LaBa7O8 (space group Fm-3m)
functional: ML-GGA-PBEsol
resistivity at 300 K: 40.5 μΩ cm

Dy4Te7Ge6 (space group Im-3m)
functional: ML-r²SCAN
resistivity at 300 K: 97 μΩ cm

NdCr2N4 (space group I41/a)
functional: ML-r²SCAN
resistivity at 300 K: 125 μΩ cm

Ta2LiB2N2 (space group R-3m)
functional: ML-r²SCAN
resistivity at 300 K: 41.3 μΩ cm

Be2Co2B (space group P-3m1)
functional: ML-r²SCAN
resistivity at 300 K: 10.6 μΩ cm

Zn7Pm3 (space group Cmmm)
functional: ML-GGA-PBEsol
resistivity at 300 K: 80 μΩ cm

Sn2AlNi2 (space group P-3m1)
functional: ML-r²SCAN
resistivity at 300 K: 9.4 μΩ cm

Mn3CN2 (space group P-3m1)
functional: ML-r²SCAN
resistivity at 300 K: 49 μΩ cm

Ca2La4P21Pd12Rh24 (space group P-6)
functional: ML-r²SCAN
resistivity at 300 K: 116 μΩ cm

Pd2AuSi (space group P4/mmm)
functional: ML-r²SCAN
resistivity at 300 K: 15.4 μΩ cm

Mg3Sn (space group Pnma)
functional: ML-r²SCAN
resistivity at 300 K: 26.9 μΩ cm

Fe4As (space group I4/m)
functional: ML-GGA-PBEsol
resistivity at 300 K: 20.7 μΩ cm

Rh5Pt2 (space group C2/m)
functional: ML-r²SCAN
resistivity at 300 K: 9.5 μΩ cm

GaSbSi (space group Cmcm)
functional: ML-GGA-PBEsol
resistivity at 300 K: 28.6 μΩ cm

Ag2AsPd9Au3 (space group Imm2)
functional: ML-r²SCAN
resistivity at 300 K: 13.1 μΩ cm

ZrLuN2 (space group R-3m)
functional: ML-r²SCAN
resistivity at 300 K: 13.4 μΩ cm

ScSi2 (space group I41/amd)
functional: ML-r²SCAN
resistivity at 300 K: 19.5 μΩ cm

Mg2B5 (space group P21/m)
functional: ML-r²SCAN
resistivity at 300 K: 18.2 μΩ cm

WCo3 (space group P63/mmc)
functional: ML-r²SCAN
resistivity at 300 K: 34.7 μΩ cm

BeNiYB (space group P212121)
functional: ML-r²SCAN
resistivity at 300 K: 60 μΩ cm

AgMn2Sc6 (space group P4/mbm)
functional: ML-r²SCAN
resistivity at 300 K: 134 μΩ cm

Li5Si3 (space group R-3m)
functional: ML-r²SCAN
resistivity at 300 K: 22.4 μΩ cm

Sn7Ti (space group P4/mmm)
functional: ML-r²SCAN
resistivity at 300 K: 44.4 μΩ cm

InAu2Ho2 (space group P4/mbm)
functional: ML-r²SCAN
resistivity at 300 K: 43.0 μΩ cm

BeCo2ScB2 (space group P6/mmm)
functional: ML-r²SCAN
resistivity at 300 K: 18.2 μΩ cm

K3O (space group P-31m)
functional: ML-r²SCAN
resistivity at 300 K: 7.8 μΩ cm

Cr5B2As (space group I4/mcm)
functional: ML-r²SCAN
resistivity at 300 K: 81 μΩ cm

InPd2Ca2 (space group Fdd2)
functional: ML-r²SCAN
resistivity at 300 K: 45.5 μΩ cm

Hg3Sc3SrGe4 (space group Cmcm)
functional: ML-r²SCAN
resistivity at 300 K: 68 μΩ cm

Mn2Si (space group Pm-3m)
functional: ML-GGA-PBEsol
resistivity at 300 K: 54 μΩ cm

Pd4BiSb (space group C2/m)
functional: ML-r²SCAN
resistivity at 300 K: 19.7 μΩ cm

Ag4S (space group P-421c)
functional: ML-r²SCAN
resistivity at 300 K: 51 μΩ cm